According to ML-r2SCAN+rVV10 with HSE06 band edges, the interface between TiN(001) and zircon-structured YVO4(110) has a φBn of 0.21 eV.
At the ML-r2SCAN+rVV10 with HSE06 band edges level, 1L-ZrNCl supported on RhTe2 (remark: this method failed a lab check) shows a φBn of 0.50 eV.
According to ML-DFT (r2SCAN), Ag5Co3Cl12 [P-62m] (remark: without LO-TO splitting) has a highest phonon wavenumber at q = 0 (without LO–TO splitting) of 287 cm-1.
At the ML-DFT (r2SCAN) level, Y6C2Te3S [C2/m] shows a compression modulus of 85 GPa.